Zn2Pt3Ni (P4/mmm, No. 123)
functional: ML-r2SCAN
interband ε2 (3 eV): 12.2

ZnRh5Ta2B2 (P4/mbm, No. 127)
functional: ML-r2SCAN
interband ε2 (3 eV): 18.4

Y4Mg3Sc2GaAgPd6 (C2/m)
functional: ML-r2SCAN
interband ε2 (3 eV): 8.6

Ga2Ta3TiN2 (P3m1, No. 156)
functional: ML-r2SCAN
interband ε2 (3 eV): 17.7